Machine-learning estimates for possibly hypothetical materials (not simulated directly).

According to ML-r2SCAN+rVV10, Mg3CdIn3SbS10 [Pc, monoclinic] has an average sound velocity of 2.51 km/s.
At the ML-DFT-r2SCAN level, CaCrMn [P4mm, tetragonal] shows an average sound velocity of 2.99 km/s.
At the ML-DFT-r2SCAN level, Sc6Ge2As [P-62m] shows an average sound velocity of 3.90 km/s.
At the ML-DFT-r2SCAN level, TiInSb [Fddd, orthorhombic] shows an average sound velocity of 2.76 km/s.
According to ML-r2SCAN+U, Sr2BiSnO6 [I4/m, tetragonal] has an average sound velocity of 3.41 km/s.
At the ML-DFT-r2SCAN level, MgAl2SnN4 [I-4, tetragonal] shows an average sound velocity of 5.18 km/s.
According to ML-DFT-r2SCAN, Au2GaBSe4 [I-4, tetragonal] has an average sound velocity of 1.94 km/s.
At the ML-r2SCAN+rVV10 level, Ge8H4CuN2O4 [Pnma, orthorhombic] shows an average sound velocity of 2.11 km/s.
According to ML-DFT-r2SCAN, Y19Cu12Ag3Au3 [R3, rhombohedral] has an average sound velocity of 2.29 km/s.
At the ML-DFT-r2SCAN level, Ti5NbMn4 [P63/mmc] shows an average sound velocity of 3.29 km/s.
According to ML-DFT-r2SCAN, Ce2B4N [Immm] has an average sound velocity of 4.71 km/s.
At the ML-DFT-r2SCAN level, Rh4CuMg [P4/mmm, tetragonal] shows an average sound velocity of 3.31 km/s.